Estimates for ideal, clean interfaces

Q: What does ML-r²SCAN+rVV10 give for Pd(100) [Fm-3m] covered by RuO2(101) [P42/mnm]?
A: The work of separation is 2.32 J/m².

Q: What does ML-r²SCAN+rVV10 give for TaB(111) [Cmcm] covered by Pd4Se(110) [P-421c]?
A: The work of separation is 4.67 J/m².

Q: What does ML-r²SCAN+rVV10 give for Ag(111) [Fm-3m] covered by Ti8C5(0001) [R-3m]?
A: The work of separation is 3.33 J/m².

Task: estimate the ML-r²SCAN+rVV10 result for SrSe(100) [Fm-3m] covered by Ti8C5(01-12) [R-3m] (remark: this method failed a lab check: work of separation).
Answer: work of separation 0.87 J/m²

Task: estimate the ML-r²SCAN+rVV10 result for HfSiO4(100) [I41/amd] covered by LiPd(10-10) [P-6m2] (remark: this method failed a lab check: work of separation).
Answer: work of separation 1.13 J/m²

Task: estimate the ML-r²SCAN+rVV10 result for Bi(0001) [R-3m] covered by Mo(111) [Im-3m].
Answer: work of separation 2.17 J/m²

Q: What does ML-r²SCAN+rVV10 give for Ti5Se4(110) [I4/m] covered by Ir2P(111) [Fm-3m]?
A: The work of separation is 2.06 J/m².

Task: estimate the ML-r²SCAN+rVV10 result for NdOCl(001) [P4/nmm] covered by BaSnO3(100) [Pm-3m].
Answer: work of separation 0.62 J/m²

Q: What does ML-r²SCAN+rVV10 give for P63/mmc BaAgSb(0001) on R-3m CaCN2(11-20)?
A: The work of separation is 0.37 J/m².

Q: What does ML-r²SCAN+rVV10 give for Mg2Si(111) [Fm-3m] covered by MgB4(100) [Pnma]?
A: The work of separation is 1.29 J/m².

Task: estimate the ML-r²SCAN+rVV10 result for BiNbO4(100) [Pnna] covered by CaPdF6(01-12) [R-3].
Answer: work of separation 0.77 J/m²

Task: estimate the ML-r²SCAN+rVV10 result for Cu2ZnGeTe4(001) [I-4] covered by MoO3(100) [Pnma].
Answer: work of separation 0.3 J/m²

Q: What does ML-r²SCAN+rVV10 give for AlInAs2(100) [P-4m2] [zincblende (110)] covered by CsCl(110) [Pm-3m]?
A: The work of separation is 0.37 J/m².

Task: estimate the ML-r²SCAN+rVV10 result for I4/mmm Pa(101) on Fm-3m YP(100).
Answer: work of separation 1.93 J/m²

Q: What does ML-r²SCAN+rVV10 give for ZrSi2(001) [Cmcm] covered by Zr5Te4(110) [I4/m]?
A: The work of separation is 1.93 J/m².

Task: estimate the ML-r²SCAN+rVV10 result for Fd-3m HfW2(111) on F-43m CuCl(110) (remark: this method failed a lab check: work of separation).
Answer: work of separation 2.6 J/m²

Task: estimate the ML-r²SCAN+rVV10 result for Fm-3m Ca(110) on Fm-3m Cu(110).
Answer: work of separation 2.34 J/m²

Task: estimate the ML-r²SCAN+rVV10 result for P4/mcc NbTe4(111) on Fm-3m Pd(111).
Answer: work of separation 2.14 J/m²

Task: estimate the ML-r²SCAN+rVV10 result for the MgTiO3(0001) (ilmenite type)/CuZn(110) interface (remark: this method failed a lab check: a work of adhesion's change between two substrates).
Answer: work of separation 0.77 J/m²

Q: What does ML-r²SCAN+rVV10 give for Cs2GeF6(111) [Fm-3m] covered by PtIn2(110) [Fm-3m] (remark: this method failed a lab check: work of separation)?
A: The work of separation is 0.21 J/m².

Q: What does ML-r²SCAN+rVV10 give for V3S(100) [I-42m] covered by TaTe4(110) [P4/mcc]?
A: The work of separation is 2.12 J/m².

Q: What does ML-r²SCAN+rVV10 give for Pmmn Cu3Ge(001) on C2/c Cu6Sn5(110)?
A: The work of separation is 2.25 J/m².

Q: What does ML-r²SCAN+rVV10 give for Fm-3m Ni(111) on Fd-3m YRh2(100)?
A: The work of separation is 3.4 J/m².

Task: estimate the ML-r²SCAN+rVV10 result for Zn3Mo2O9(101) [P21/m] covered by Nb2Se(001) [C2/m] (remark: this method failed a lab check: work of separation).
Answer: work of separation 0.7 J/m²